Surrogate-model predictions

* Ir4Si5(100) on top of cubic GeTe(111): ML-predicted r2SCAN+rVV10 (remark: this method failed a lab check: work of separation) work of separation 1.22 J/m²